{"formula": "NiAl(110) on Ti-ended Ti5Si3(0001) (Mn5Si3 structure)", "xc": "ML-r²SCAN+rVV10", "remark": "this method failed a lab check", "interface separation energy [J/m²]": 2.99}
{"formula": "cubic In2O3(100)/B1 CdO(100) interface", "xc": "ML-r²SCAN+rVV10 with HSE06 band edges", "ΔEv (film relative to the substrate) [eV]": -0.83}
{"formula": "GaAs(110)/AuGa interface", "xc": "ML-r2SCAN", "interfacial energy [J/m²]": 0.77}
{"formula": "triclinic Ca2V2O7(100)/tetragonal Hg2GeSe4(001) interface", "xc": "ML-r²SCAN+rVV10 with HSE06 band edges", "ΔEv (film relative to the substrate) [eV]": -2.78}
{"formula": "hexagonal close-packed Lu(10-10)/tetragonal La2O2Te(103) contact", "xc": "ML-r²SCAN+rVV10 with HSE06 band edges", "remark": "this method failed a lab check", "Schottky barrier Φn [eV]": 0.62}
{"formula": "(30-1) monoclinic Li16SbIn15Se16S16 surface", "sg": "C2", "xc": "ML-r2SCAN", "surface energy γ [J/m²]": 0.44}
{"formula": "B1 MgO(100)/cubic TiNiSn(110) interface", "xc": "ML-r²SCAN+rVV10 with HSE06 band edges", "ΔEv (film relative to the substrate) [eV]": -3.34}
{"formula": "AlAs0.3125Sb0.6875/In0.625Ga0.375As0.8125Sb0.1875 on InAs(001)", "xc": "ML-HSE06 + SOC", "remark": "this method failed a lab check", "ΔEc (second layer relative to the first layer) [eV]": -1.09}